Estimates for ideal, clean interfaces

{"formula": "W2B(211) (I4/mcm) deposited on AgBr(100) (Fm-3m)", "xc": "ML-predicted r2SCAN+rVV10", "remark": "this method failed a lab check: work of separation", "work of separation W_sep [J/m2]": 1.57}
{"formula": "I4/mcm Mo2B(101) on Cmcm Y3Ge4(001)", "xc": "ML-predicted r2SCAN+rVV10", "work of separation W_sep [J/m2]": 3.46}
{"formula": "MoB(001) (I4_1/amd) deposited on NaErS2(10-14) (R-3m)", "xc": "ML-predicted r2SCAN+rVV10", "remark": "this method failed a lab check: work of separation", "work of separation W_sep [J/m2]": 1}
{"formula": "Pm(0001) (P6_3/mmc) deposited on TbZn(110) (Pm-3m)", "xc": "ML-predicted r2SCAN+rVV10", "work of separation W_sep [J/m2]": 2.39}
{"formula": "SrTiO3(100) (Pm-3m) deposited on HfSe3(101) (P2_1/m)", "xc": "ML-predicted r2SCAN+rVV10", "work of separation W_sep [J/m2]": 0.47}
{"formula": "Pd(111) (Fm-3m) deposited on CdAs2O6(10-10) (P-31m)", "xc": "ML-predicted r2SCAN+rVV10", "remark": "this method failed a lab check: work of separation", "work of separation W_sep [J/m2]": 1.41}
{"formula": "NdCd(110) (Pm-3m) deposited on Dy(10-10) (P6_3/mmc)", "xc": "ML-predicted r2SCAN+rVV10", "work of separation W_sep [J/m2]": 1.85}
{"formula": "Sb(0001) on PbF2(111) (fluorite structure)", "xc": "ML-predicted r2SCAN+rVV10", "remark": "this method failed a lab check: a work of adhesion's change between two substrates", "work of separation W_sep [J/m2]": 0.31}
{"formula": "V(110) (Im-3m) deposited on BaTe3(100) (P-42_1m)", "xc": "ML-predicted r2SCAN+rVV10", "remark": "this method failed a lab check: work of separation", "work of separation W_sep [J/m2]": 2.83}
{"formula": "Ta2C(01-11) (P-3m1) deposited on YPd3(110) (Pm-3m)", "xc": "ML-predicted r2SCAN+rVV10", "work of separation W_sep [J/m2]": 3.43}
{"formula": "Ho(10-11) (P6_3/mmc) deposited on DyH2(111) (Fm-3m)", "xc": "ML-predicted r2SCAN+rVV10", "work of separation W_sep [J/m2]": 1.65}
{"formula": "Sn(110) (I4_1/amd) deposited on WS2(0001) (P6_3/mmc)", "xc": "ML-predicted r2SCAN+rVV10", "remark": "this method failed a lab check: work of separation", "work of separation W_sep [J/m2]": 0.37}
{"formula": "TiN(001) deposited on Zr-terminated Zr2SnC(0001)", "xc": "ML-predicted r2SCAN+rVV10", "remark": "this method has passed no lab check, and failed one on pairs that react", "work of separation W_sep [J/m2]": 3.08}
{"formula": "NiSi(011) (Pnma) deposited on TaNi2(001) (I4/mmm)", "xc": "ML-predicted r2SCAN+rVV10", "work of separation W_sep [J/m2]": 4.09}
{"formula": "SrZrO3(110) (Pm-3m) deposited on RbSmS2(10-14) (R-3m)", "xc": "ML-predicted r2SCAN+rVV10", "work of separation W_sep [J/m2]": 0.9}
{"formula": "Y(0001) deposited on Zr-terminated SrZrO3(101)", "xc": "ML-predicted r2SCAN+rVV10", "remark": "this method failed a lab check: a work of adhesion's change between two substrates", "work of separation W_sep [J/m2]": 1.73}
{"formula": "Pt(100) (Fm-3m) deposited on Cs(100) (Im-3m)", "xc": "ML-predicted r2SCAN+rVV10", "work of separation W_sep [J/m2]": 1.94}
{"formula": "ZrB2(0001) (P6/mmm) deposited on CoSi(111) (P2_13)", "xc": "ML-predicted r2SCAN+rVV10", "work of separation W_sep [J/m2]": 5.08}
{"formula": "LaCuOS(001) (P4/nmm) deposited on CaMoO4(001) (I4_1/a)", "xc": "ML-predicted r2SCAN+rVV10", "work of separation W_sep [J/m2]": 0.75}
{"formula": "ZrB2(10-11) (P6/mmm) deposited on YCu5(11-21) (P6/mmm)", "xc": "ML-predicted r2SCAN+rVV10", "work of separation W_sep [J/m2]": 3.24}
{"formula": "Ca3WO6(010) (P2_1/c) deposited on YScO3(100) (Pnma)", "xc": "ML-predicted r2SCAN+rVV10", "work of separation W_sep [J/m2]": 2.92}
{"formula": "Cr(111) (Im-3m) deposited on TbHg(110) (Pm-3m)", "xc": "ML-predicted r2SCAN+rVV10", "work of separation W_sep [J/m2]": 2.87}
{"formula": "P6/mmm LaGa2(0001) on Fm-3m CaF2(111)", "xc": "ML-predicted r2SCAN+rVV10", "remark": "this method failed a lab check: work of separation", "work of separation W_sep [J/m2]": 0.56}
{"formula": "ZnTe(111)B (F-43m) deposited on BaF2(111) (Fm-3m)", "xc": "ML-predicted r2SCAN+rVV10", "work of separation W_sep [J/m2]": 0.34}